A fitted model's guesses for real and hypothetical materials:

stack with a mixed oxide of strontium (75%) and zirconium (25%) between amorphous SiO$_2$ and amorphous HfO$_2$ | ML-r²SCAN (remark: a learned potential made the glass; this method failed a lab check; the HfO2 is largely crystalline) | shift in threshold voltage: -0.946 V
stack with a mixed oxide of scandium (50%) and gallium (50%) between amorphous SiO$_2$ and amorphous HfO$_2$ | ML-r²SCAN (remark: a learned potential made the glass; this method failed a lab check; the HfO2 is largely crystalline) | shift in threshold voltage: -0.032 V
stack with a mixed oxide of barium (75%) and boron (25%) between amorphous SiO$_2$ and amorphous HfO$_2$ | ML-r²SCAN (remark: a learned potential made the glass; this method failed a lab check; the HfO2 is largely crystalline) | shift in threshold voltage: -1.221 V
stack with a mixed oxide of hafnium (75%) and calcium (25%) between amorphous SiO$_2$ and amorphous HfO$_2$ | ML-r²SCAN (remark: a learned potential made the glass; this method failed a lab check; the HfO2 is largely crystalline) | shift in threshold voltage: -0.348 V